MgNiRh4Ga2 (space group P4/mmm) by ML-r2SCAN -> largest atomic moment 1.3 μB
Rb2KP (space group P63/mmc), at 300 K by ML-r2SCAN+rVV10 -> frequency below which heat is carried (90%) 104 cm-1